ML-r²SCAN gives a (1 3 -3)-oriented surface of monoclinic BaMnSi$_{2}$S$_{6}$ (C2/c) (from the bulk band edges) an E$_{vac}$ − E$_{VBM}$ of 5.69 eV.
ML-HSE06+SOC gives the GaSb$_{0.625}$As$_{0.375}$/AlAs heterojunction grown on InP(001) (remark: this method failed a lab check) a valence-band offset (GaAs$_{0.375}$Sb$_{0.625}$ minus AlAs) of 0.97 eV.
ML-r2SCAN+rVV10 gives a cubic BaSnO$_{3}$(100)/orthorhombic InPO$_{4}$(010) stack (remark: this method failed a lab check) a W$_{sep}$ of 0.89 J/m².
ML-r²SCAN predicts that rhombohedral CaMg$_{15}$Si$_{8}$ (R3m) has an average electron effective mass of 0.35 m₀.
ML-r2SCAN with HSE06 band edges predicts that NbPd3 on Si(111) (remark: this method failed a lab check) has an n-type Schottky barrier of 0.60 eV.
ML-r2SCAN+rVV10 predicts that a rhombohedral BaGeF$_{6}$(11-20)/orthorhombic Cu$_{2}$SnTe$_{3}$(101) stack (remark: this method failed a lab check) has a W$_{sep}$ of 0.25 J/m².
ML-r2SCAN with HSE06 band edges gives AlGaN$_{2}$(000-1) covered by TiZn$_{2}$ (remark: this method failed a lab check) an n-type Schottky barrier of 1.69 eV.
ML-HSE predicts that triclinic Ba$_{3}$Si(BF$_{4}$)$_{4}$F$_{6}$ (P1) has an estimated VBM–CBM gap of 10.00 eV.
ML-r2SCANh predicts that tetragonal Li$_{2}$CoN (P4/mmm) has an ε$_{s}$ of 14.1.
ML-HSE gives tetragonal Na$_{2}$MgSnSe$_{4}$ (I-42m) an electronic contribution to the dielectric constant of 5.17.
ML-r²SCAN predicts that monoclinic Ti(SbO$_{4}$)F (C2/c) has an ε$_{s}$ of 29.5.
ML-r2SCAN+rVV10 with HSE06 band edges gives cubic Ta$_{3}$Al$_{2}$C(110)/tetragonal WO$_{3}$(001) (remark: this method failed a lab check) an n-type Schottky barrier of -0.90 eV.
ML-r²SCAN gives monoclinic Co$_{4}$Pa$_{2}$B$_{5}$ (C2/m) an electron-phonon resistivity at 300 K of 61 μΩ·cm.
an ML model of the study of adsorption in HSE06+D4 (starting from r2SCAN's structures) predicts that a (0001)-oriented surface of hexagonal BiZr$_{4}$Te$_{3}$ (P-6m2) has a S adsorption energy (HSE06+D4) of -3.45 eV.
ML-HSE predicts that the (0001) surface of CrI3 (R-3) (from the bulk band edges) has an E$_{vac}$ − E$_{VBM}$ of 6.31 eV.
ML-RPBE gives a (2 1 1)-oriented surface of cubic Hf$_{2}$ReCu (Fm-3m) an OH adsorption energy using the revised PBE functional of Hammer, Hansen and Nørskov of -1.80 eV.
ML-r2SCAN with HSE06 band edges gives substitutional iridium on the zinc site in triclinic Ag$_{2}$CdZn$_{3}$Ga$_{2}$S$_{8}$ (P1) (remark: further charges may be stable) an E(1+/0) - E$_{VBM}$ of 0.94 eV.
ML-r²SCAN gives Ni/Nb site exchange in tetragonal NiNb (P4/mmm) (charge: 0) a defect formation energy E$_{form}$ of a closely spaced antisite pair of 1.17 eV.
ML-r2SCAN and r2SCAN+rVV10 predicts that monoclinic Ag$_{2}$SnTe$_{3}$ (Cc) has an electronic contribution to the dielectric constant of 14.1.
ML-r²SCAN predicts that rhombohedral Ti$_{4}$AlB$_{3}$O$_{2}$ (R-3m) has a rigidity modulus of 157 GPa.
ML-r2SCAN+rVV10 gives triclinic C$_{11}$H$_{11}$NOI$_{2}$ (P-1) a m$_{h}$* of 5.1 m₀.
ML-r2SCAN+rVV10 with HSE06 band edges predicts that Zn(0001) on Ca-ended CaSnO3(010) (orthorhombic perovskite structure) has an n-type Schottky barrier of 0.59 eV.
ML-r2SCAN+rVV10 predicts that Nb$_{2}$O$_{5}$-Y$_{2}$O$_{3}$-HfO$_{2}$ glass (molar ratio 61.1:15.9:23) (remark: a learned potential made the glass) has a density ρ of 5.16 g/cm^3.
ML-r2SCAN+U+rVV10 predicts that KAg3W2Br8Cl4 (C2/m) has an average electron effective mass of 3.9 m₀.
ML-r2SCAN+rVV10 predicts that monolayer PtTe2 on Pd(111) has an unrelaxed W$_{sep}$ of 1.93 J/m².
ML-RPBE gives a (1 0 0)-oriented surface of tetragonal RhPaO$_{4}$ (I4$_{1}$md) a DFT-RPBE adsorption energy E$_{ads}$ of H of -1.26 eV.
ML-GGA-PBEsol predicts that trigonal MgPt$_{5}$Cu$_{3}$ (P-3m1) has a rigidity modulus of 79 GPa.
ML-r2SCAN+rVV10 gives a L10 NbIr(101)/triclinic HfZrO$_{4}$(101) [baddeleyite (-101)] stack (remark: this method failed a lab check) a W$_{sep}$ of 2.23 J/m².
ML-HSE06+SOC gives the AlSb$_{0.3125}$As$_{0.6875}$/Ge$_{0.21875}$Si$_{0.78125}$ heterojunction grown on GaAs(001) (remark: this method failed a lab check) a valence-band offset (AlAs$_{0.6875}$Sb$_{0.3125}$ minus Si$_{0.78125}$Ge$_{0.21875}$) of -0.01 eV.
ML-r2SCAN+rVV10 predicts that a film of Ni(111) on N-terminated Ta$_{2}$N(11−21) (remark: this method failed a lab check) has a W$_{sep}$ of 3.15 J/m².
ML-HSE gives monoclinic SrFe(AsO$_{4}$)F$_{2}$ (P2$_{1}$/c) an electronic contribution to the dielectric constant of 3.13.
ML-r²SCAN predicts that a neutral vacant lanthanum site in tetragonal SrLa$_{2}$Au$_{3}$ (P4/mmm) (La-rich chemical potentials) has a formation energy E$_{f}$ of 2.11 eV.